## Mo3W2O12 in Pbcn
ML-r2SCAN+U, with HSE06's ε∞ results
static k value: 10.9

## ordered Ba0.5Sr2.5As2 in C2/m, no. 12
ML-r2SCAN and r2SCAN+rVV10 results
static k value: 18.8